Estimated by a model fitted to DFT

{"compound": "o-HfO2", "space_group": "Pca21", "system": "nearest-neighbor pair of interstitial fluorine and interstitial chromium", "method": "estimated HSE06", "binding energy for E_F pinned at the host's own trapped hole's level [eV]": -0.43}